monoclinic LuNbO4 (C2/m, monoclinic) was studied in ML-r2SCAN, where its effective mass of a hole (m*h) equals 4.5 mₑ. melt-quenched amorphous Y0.57Hf0.43OxNy (N/(N+O) = 0.26) was studied in ML-r2SCAN+rVV10 (remark: a learned potential made the glass), where its formation energy relative to the pure elements equals -3.22 eV atom⁻¹. Within ML-r2SCAN and HSE06, trigonal CuHfO3 (P312, trigonal) is found to have an ε(0) of 18.4. Within ML-r2SCAN, a neutral Cl vacancy in SrCl2 (Pnma) (Cl-rich) is found to have an E_form of 5.01 eV.